Values estimated by a neural network for materials that may not exist:

[ML-r²SCAN] Tl dissolved in Ru at 850 K: Gibbs free energy of grain boundary segregation = -0.94 eV
[ML-r2SCAN+rVV10] ordered Cd₂Cu₂Sn₀.₅Ge₀.₅O₄ [P-1, No. 2]: ΔH_f = -1.09 eV per atom
[ML-r2SCAN+rVV10 with HSE06 band edges] antifluorite-structured Li₂O (111)/Pd (001) interface: Schottky barrier height for electrons = 4.75 eV
[ML-r2SCAN and r2SCAN+rVV10] Sr₂H₈C₃NO₁₂ [P-31c, No. 163]: static dielectric constant = 5.71
[ML-HSE06+SOC] InP/In₀.₁₂₅Al₀.₈₇₅As₀.₉₃₇₅Sb₀.₀₆₂₅, strained to GaAs (001) (remark: this method failed a lab check): band offset CBM(In₀.₁₂₅Al₀.₈₇₅As₀.₉₃₇₅Sb₀.₀₆₂₅) − CBM(InP) = 0.33 eV
[ML-r²SCAN] Hg3Ge4 [P-3m1], (0001) surface: work function Φ = 4.34 eV
[ML-r²SCAN] LiAl7O2N6 [Pmc21]: modulus of rigidity (G) = 107 GPa
[ML-r2SCAN+rVV10] AgMgInTe₃ (110) surface [I-42d, No. 122]: surface energy γ = 0.42 J/m2